A fitted model's guesses for materials that may not exist

With ML-r2SCAN, we obtain for BiNbO3F2 in I41md, #109 a CBM effective mass of 0.82 m_0. Calculations on amorphous B20Co56P24 with ML-r2SCAN (remark: a learned potential made the glass; the modulus is about 15% above a fully relaxed glass's) yield an elastic modulus of 185 GPa. Calculations on the Cu2SbScO6 (01-12) surface in R3, #146 with ML-r²SCAN+U yield a specific surface energy of 1.22 J/m2. Calculations on the AlZr3B4 (311) surface in Pmmm, #47 with ML-r2SCAN yield a work function of 3.87 eV. Calculations on tetragonal Cu2CdSiTe4(001) on orthorhombic GeS(100) with ML-r²SCAN+rVV10 (remark: this method failed a lab check) yield a work per unit area to separate the interface into two free surfaces of 0.42 J/m2. With ML-r2SCAN, we obtain for the (10-10) surface of Lu2BaHg in P63/mmc a *CO adsorption energy ΔE from r2SCAN of -2.64 eV. Calculations on the Hg3Ga2Sc3 (10-11) surface in P-62m, #189 with ML-r2SCAN yield a specific surface energy of 1.19 J/m2. With ML-r2SCAN, we obtain for the (01-12) surface of YMg2As2 in P-3m1 a work function of 3.26 eV. Calculations on Nb–Bi–O glass (17.5 at.% Nb, 15.5 at.% Bi and 67 at.% O) with ML-r²SCAN+rVV10 (remark: a learned potential made the glass) yield a ρ of 6.44 g/cm3. Calculations on the (110) surface of Zr3WN6 in Cmc21 with ML-r2SCAN yield a specific surface energy of 1.04 J/m2. Calculations on a hexagonal Zr5Al3C(0001) contact on cubic Cs2PbCl6(111) with ML-r²SCAN+rVV10 with HSE06 band edges (remark: this method failed a lab check) yield an n-type Schottky barrier height of -0.43 eV. With ML-r²SCAN with HSE06 band edges, we obtain for the BaGe/AlGaN2(000-1) metal-semiconductor junction (remark: this method failed a lab check) an n-type Schottky barrier height of 2.55 eV. With ML-HSE06 + spin-orbit coupling, we obtain for the Ge0.875Si0.125/Ge0.625Si0.375 heterojunction on AlP(001) (remark: this method failed a lab check) a valence-band offset (Si0.125Ge0.875 minus Si0.375Ge0.625) of 0.26 eV. With ML-r²SCAN+rVV10, we obtain for Fd-3m HfMo2(110) on P-3m1 CaZn2P2(0001) (remark: this method failed a lab check) a work per unit area to separate the interface into two free surfaces of 3.03 J/m2. With ML-HSE06 + spin-orbit coupling, we obtain for Zn0.125Cd0.875Se0.875Te0.125/Al0.4375Ga0.5625As0.3125Sb0.6875 on Hg0.25Mg0.75Se(110) (remark: this method failed a lab check) a conduction-band offset (Al0.4375Ga0.5625As0.3125Sb0.6875 minus Zn0.125Cd0.875Se0.875Te0.125) of 0.88 eV. With ML-r²SCAN+rVV10, we obtain for W2SbTe2 in R-3m, #166 a G-modulus of 28.5 GPa. With ML-PBEsol, we obtain for IrCoSrP2 in I-4m2, #119 an enthalpy of formation of -0.91 eV atom⁻¹. Calculations on a substitutional Ce impurity at the Lu site (Ce_Lu) in beta-lutetium disilicate with ML-DD-RSH-CAM (remark: further charges may be stable) yield a transition level ε(0/−) measured from the VBM of 6.71 eV. Calculations on a C antisite on the N site (C_N) in La2C3N6 in R-3c, #167 with ML-DD-RSH-CAM (remark: further charges may be stable) yield a transition level ε(0/−) measured from the VBM of 3.00 eV. Calculations on the PtTe2/InP(110) metal-semiconductor junction with ML-r2SCAN yield an interfacial energy σ of 0.55 J/m2. Calculations on Mg3B2N4 in Pmm2, #25 (calculated at 300 K) with ML-r²SCAN+rVV10 yield a lattice thermal conductivity κ_pure of isotopically pure material of 21.2 W/m·K. Calculations on ordered Ba1.5Sr0.5CrBrO3 in P-1, #2 with ML-HSE06 yield an optical dielectric constant of 3.82. Calculations on the ThSc2CsTe2 (110) surface in Amm2, #38 with ML-r²SCAN+rVV10 yield a work function of 2.67 eV. Calculations on the Ge7PoO16 (11-1) surface in P2, #3 with ML-r2SCAN yield a specific surface energy of 0.80 J/m2.